# A fitted model's guesses for real and hypothetical materials (not simulated directly)

compound & symmetry & functional & mean electron effective mass [m_e] \\
\hline
Br$_2$S$_2$Sn$_3$ & C2/m & ML-r2SCAN+rVV10 & 0.35 \\
FInO & P2$_1$/c & ML-r²SCAN & 0.29 \\
O$_6$ScY$_3$ & R-3 & ML-r²SCAN & 0.69 \\
MgHgAs4 & C2 & ML-r²SCAN & 0.244 \\
Ca$_2$O$_6$RuSb & Pmma & ML-r2SCAN+U & 7.2 \\
Al$_3$CN$_4$ & Cm & ML-HSE06 with spin-orbit coupling where it matters, over all directions & 1.37 \\
AlO(SeO$_3$)·H$_2$O & P-1 & ML-r2SCAN+U+rVV10 & 0.89 \\
F$_9$N$_2$NiO$_2$Pu & P-1 & ML-r2SCAN+rVV10 & 23.9 \\
Cs$_{13}$F$_{32}$LiSr$_9$ & I4/mmm & ML-r²SCAN & 0.52 \\
Sr4PdSe3 & P-6m2 & ML-r2SCAN+rVV10 & 0.63 \\
AsMoO$_6$Sr$_2$ & C2/m & ML-r2SCAN+U & 0.89 \\
AuO$_4$Ta & P2$_1$/m & ML-r²SCAN & 0.95 \\
InGeWO6 & P42nm & ML-r2SCAN+U & 2.52 \\
As$_4$KN$_3$O$_6$ & P6/mmm & ML-r2SCAN+rVV10 & 0.71 \\
Br$_8$ORu$_2$ & C2/m & ML-r2SCAN+rVV10 & 3.2 \\
Cd$_2$MgTe$_3$ & I-4m2 & ML-r2SCAN+rVV10 & 0.143 \\
LiO$_7$S$_2$Ta & Cmcm & ML-r2SCAN+rVV10 & 1.60 \\
Cl$_2$MgO$_2$Sr$_2$ & P1 & ML-r2SCAN+rVV10 & 0.44 \\
SrMg4O5 & Pmma & ML-r2SCAN+rVV10 & 0.44 \\
C$_{14}$H$_{15}$FO$_3$Se & P-1 & ML-r2SCAN+rVV10 & 6.7 \\
C$_8$H$_{14}$N$_6$S$_2$Zn & P-1 & ML-r2SCAN+rVV10 & 5.1 \\
GeO$_6$RuSn & P6$_3$ & ML-r²SCAN & 4.5 \\
FeMg$_9$Se$_{12}$Zn$_2$ & Cm & ML-r2SCAN, without spin-orbit coupling, over all directions & 8.8 \\
La$_2$O$_6$ZnZr & P2$_1$/c & ML-r²SCAN & 2.32 \\